Cd3PdO2(GaO3)2 in C2/m; ML-r²SCAN; estimated band gap E_g: 1.25 eV
BaO₄Ra in Cmmm; ML-r2SCAN+rVV10; compression modulus: 76 GPa
Li₃O₉PdRb₂SeTa in C2/m; ML-r²SCAN; compression modulus: 65 GPa
AlN₆Ta₃ in Pnma, (100) surface plane; ML-r²SCAN; VBM depth below vacuum: 5.92 eV
strontium titanate/BiGaO₃ heterojunction, (001) orientation, at the in-plane lattice constant of CaTiO₃; an ML model of a dielectric-dependent hybrid + SOC (remark: this method failed a lab check); valence band offset of SrTiO₃ with respect to BiGaO₃: -0.90 eV
δ-Ni₂Si(101) on top of antifluorite potassium telluride (110), lattice match 2; ML-r2SCAN+rVV10 with HSE06 band edges (remark: this method failed a lab check); n-SBH: 0.75 eV
Sb₅TeY₆ in C2/m; ML-r²SCAN; compression modulus: 64 GPa
ordered In₀.₅Ga₀.₅Br₂ in P-62c; ML-HSE06; estimated band gap E_g: 3.73 eV
a-B₂O₃-Ta₂O₅-La₂O₃ (21 mol% Ta₂O₅ and 12 mol% La₂O₃, balance B₂O₃); ML-r2SCAN+rVV10 (remark: a learned potential made the glass); formation energy: -2.80 eV atom⁻¹
Al2Cu5Sn4PdRu in Amm2, Ru and Sn on each other's sites, charge: 0; ML-r²SCAN; E_f (close antisite pair): 2.12 eV
GaAl3Te6 in Pm, neutral Ga vacancy, Ga-rich; ML-r2SCAN+rVV10; ΔE_f: 2.03 eV
Ca2Sn in I4/mmm; ML-r²SCAN; estimated band gap E_g: 0.07 eV
Ag₃AsS₂SeTe in Pnma, (101) surface plane; ML-r²SCAN; VBM depth below vacuum: 5.31 eV
a-Hf₀.₆₇Ge₀.₃₃O₂; ML-r2SCAN+rVV10 (remark: a learned potential made the glass); formation energy: -3.05 eV atom⁻¹
Pd₅B₂/gallium nitride (10-10); ML-r²SCAN; interfacial energy: 1.31 J m⁻²
CuGaSe₄Sn in I-4; ML-r2SCAN and HSE06; electronic contribution to the dielectric constant: 7.88